crystal	space group	functional	remark	result
6H-SiC(0001)/OsO2 interface	-	ML-r2SCAN	-	interface energy -3.22 J/m²
Zr3Al3C5(0001) (P6_3/mmc)/InSe(0001) (P6_3/mmc) junction	-	ML-r2SCAN+rVV10	this method failed a lab check	work of separation 1.26 J/m²
Ag12Sr6Mg	R-3	ML-r2SCAN	-	formation energy -0.19 eV/atom
amorphous Al68Ta32 oxide	-	ML-r2SCAN	a learned potential made the glass	static dielectric constant 11.4
Pb3Pd2TlCl8	Pbca	ML-HSE06	-	electronic permittivity 5.06
TaB2 on ZnTe(001)	-	ML-r2SCAN	-	interface energy 1.37 J/m²
amorphous Si0.7Sr0.3O1.7 on Ge7Sn	-	ML-r2SCAN with hybrid band edges	a learned potential made the glass; this method failed a lab check	electron barrier 3.84 eV
Nb5Ge3(211) (I4/mcm)/BiGaO3(010) (Pcca) junction	-	ML-r2SCAN+rVV10	this method failed a lab check	work of separation 1.78 J/m²